ML-r2SCANh, of the electrons alone, at long wavelengths gives Ga2AsSb [P-4m2] a refractive index of 3.60.